compound & space group & system & method & remark & result \\
\hline
CuHf2O5 & P-6m2, hexagonal & neutral point defect V_O, oxygen chemical potential at its upper limit & ML-r²SCAN & - & defect formation energy 2.56 eV \\
1L-Sb2Te3/HfN (100) & - & - & ML-r2SCAN+rVV10 with HSE06 band edges & this method failed a lab check & electron barrier -0.41 eV \\
ScZr3C2 & P4/mmm, tetragonal & - & ML-r²SCAN & - & energy of formation -0.63 eV/atom \\
BaLaBRh2 (100) surface & I-4, tetragonal & - & ML-r²SCAN & - & work function 2.55 eV \\
NaPO3 & Cm & Pb on P's site & an ML model of the study of a defect (r2SCAN, against HSE06's band edges) & further charges may be stable & defect's formation energy in mid-gap, under the growth that favours it 2.26 eV \\
RbAu (110) with an AuSn (10-11) overlayer & - & - & ML-r2SCAN+rVV10 & this method failed a lab check & work of separation 1.07 J/m² \\
Sc7VMo3O22 & R3, rhombohedral & - & ML-r²SCAN & - & shear modulus 54 GPa \\
TlHf2GeTe2 & P63/mmc, hexagonal & - & ML-r2SCAN+rVV10 & - & shear modulus 33.9 GPa \\